Surrogate-model predictions

Q: What does estimated HSE06 give for a Ca dopant on a Ga site adjacent to a Na dopant on a Ga site in zinc-blende gallium phosphide?
A: The Eb for (Ca_Ga-Na_Ga)^{-} from Ca_Ga^{-} + Na_Ga^{0} (> 0 is attractive) is 0.27 eV.

Q: What does ML-HSE06 give for Te on N's site next to interstitial H in wurtzite GaN in P63mc?
A: The Eb for (Te_N-H_i)^{0} from Te_N^{+} + H_i^{-} (> 0 is attractive) is 1.02 eV.

Task: estimate the ML-HSE06 result for an Ag dopant on a C site adjacent to the O interstitial in 4H-silicon carbide.
Answer: Eb for (Ag_C-O_i)^{3+} from Ag_C^{2+} + O_i^{+} (> 0 is attractive) 1.02 eV

Task: estimate the ML-predicted HSE06 result for a Fe dopant on an In site adjacent to a Sc dopant on an In site in zinc-blende indium phosphide (remark: shallow levels aren't counted).
Answer: acceptor ionization energy (0/-) 0.73 eV

Task: estimate the ML-HSE06 result for a Sn dopant on a Mg site adjacent to a Sn dopant on a Mg site in rock-salt magnesium oxide (remark: shallow levels aren't counted).
Answer: (4+/2+) transition level below the conduction band 3.04 eV

Q: What does surrogate HSE06 give for the C interstitial adjacent to the N interstitial in α-quartz silica in P3_221?
A: The Eb for neutral pair from neutral constituents (> 0 is attractive) is 3.47 eV.

Task: estimate the ML-predicted HSE06 result for Ge on Sn's site next to a vacancy of Sn in rutile SnO2 in P42/mnm.
Answer: Eb for (Ge_Sn-V_Sn)^{-} from Ge_Sn^{0} + V_Sn^{-} (> 0 is attractive) 0.57 eV

Q: What does surrogate HSE06 give for a substitutional Ag impurity adjacent to the Cr interstitial in diamond cubic silicon in Fd-3m (remark: shallow levels aren't counted)?
A: The acceptor ionization energy (0/-) is 0.89 eV.